Source of all values: a machine-learned model estimating the named method's output, not calculations or measurements. Some random noise has been added.

As for the vacancy-centred Ge2SnV cluster in diamond cubic Si (Fd-3m), the total binding energy (energy released on assembling the neutral cluster from isolated neutral defects) with surrogate hybrid DFT (HSE06) comes out at 2.14 eV.
The surrogate hybrid DFT (HSE06) data give the binding energy (positive if they attract) (between neutral defects) for a hafnium–oxygen defect pair (Hfᵢ–O_C) in 4H-SiC as about 2.0 eV.
Surrogate hybrid DFT (HSE06) puts the pair binding energy for neutral pair from neutral constituents (isolated defects minus complex) for the (B_{Ga} + Sc_{Ga}) complex in wurtzite GaN at 1.1 eV.
In the case of the complex formed by the scandium interstitial and a bromine atom occupying an oxygen lattice site (Sc_i–Br_O) in cassiterite (SnO2), the binding energy (energy released on pairing) for neutral defects from surrogate hybrid DFT (HSE06) is about -0.1 eV.
We consider a vacancy with two Ga on neighbouring lattice sites in silicon after capturing interstitial Al, for which the surrogate hybrid DFT (HSE06) interstitial trapping energy (energy before capture minus energy after, neutral charge states throughout) is 4.70 eV.
As for the tellurium–yttrium complex (TeO–YHf) in o-hafnium oxide (Pca21), the association energy (neutral pair from neutral constituents, energy cost of separating the pair) with surrogate hybrid DFT (HSE06) comes out at about 1.53 eV.
As for lithium at an interstitial site complexed with ruthenium at a substitutional site (Liᵢ–Ru_Ge) in diamond-cubic Ge (Fd-3m), the pairing energy for neutral defects (> 0 is attractive) with surrogate hybrid DFT (HSE06) comes out at 1.09 eV.
The surrogate DFT (r2SCAN) prediction for the relaxed film-substrate work of separation of Os(0001) deposited over N at 5.6 atoms per nm² on Pd2Si(11-21) (remark: not checked against measurements) is about 1.6 J/m2.
The entry for Be on Si's site next to Ni on Si's site in diamond cubic Si (Fd-3m) records the surrogate hybrid DFT (HSE06) binding energy for neutral pair from neutral constituents (energy released on pairing) as 0.67 eV.
The surrogate hybrid DFT (HSE06) value of the binding energy (positive if they attract) (between neutral defects) for the complex formed by As incorporated on the O sublattice and Pd incorporated on the Hf sublattice (AsO–PdHf) in ferroelectric orthorhombic HfO₂ is 3.43 eV.
Surrogate DFT (r2SCAN) separation energy per unit area (after relaxation, impurity kept on the side that minimizes the energy) for Al(111)/ε-TaN-type TaN(11-20) with 12.3 C atoms per square nanometre between film and substrate (remark: not checked against measurements): 1.1 J/m2.
Surrogate hybrid DFT (HSE06) pairing energy (positive if bound) for neutral pair from neutral constituents for a Ge vacancy defect adjacent to a Mn-for-Ge substitution (VGe–MnGe) in zinc-blende Si$_{0.5}$Ge$_{0.5}$ (#216, modeled as an ordered alloy): about 0.2 eV.
System: the Ru_Ge–Y_Ge complex in germanium (Ge); functional: surrogate hybrid DFT (HSE06); association energy (positive = bound) for neutral defects: 1.70 eV.
Surrogate DFT (r2SCAN) | an interface between La5Si3 and Si(001) containing one Hf atom in an interstitial position (remark: an idealized interface) | solute segregation energy (energy with the dopant at its preferred interface site less that with it in the semiconductor) | about -1.3 eV
Density functional theory with surrogate hybrid DFT (HSE06) puts the complex binding energy (neutral pair from neutral constituents, positive if bound) for Bi on Te's site next to Ru on Cd's site in zinc-blende CdTe (F-43m) at 1.50 eV.
Note that the surrogate DFT (r2SCAN) dopant segregation energy for interstitial Nb at the interface that SiGe(001) forms with Gd3Si5 (AlB2 type with ordered vacancies) (remark: an idealized interface) is -1.7 eV.
